All values below are estimates from a machine-learned model of what the named method would give, not calculations or measurements. Some random noise has been added.

[estimated r2SCAN] The relaxed separation work (lower of the values for leaving the impurity on the film or on the substrate) for W(110) on rock salt-type TiC(110) with 0.91 ML of B trapped beneath the film (remark: not checked against measurements) is 4.3 J/m2.
The estimated r2SCAN value of the work of separation after relaxation for a film of Cr(110) on Ta2C(01-11) (anti-CdI2 structure) with 1.0e15 atoms/cm² of Cl at the interface (remark: not checked against measurements) is about 0.9 J/m2.
When Ir(111) bonded to O-ended PtCoO2(0001) (delafossite structure) with H at a coverage of 1/4 ML in between (remark: this method has passed no lab check, and failed one on pairs that react) is treated with estimated r2SCAN+rVV10, the film-substrate work of separation (including relaxation, with the impurity remaining on the surface where it is more stable) is 1.85 J/m2.
We report the estimated r2SCAN work of separation for a layer of Pd(001) on a substrate of HfO2(-111) (baddeleyite structure) with H at an areal density of 9.9 nm^-2 sandwiched between them (remark: not checked against measurements) as about 0.6 J/m².
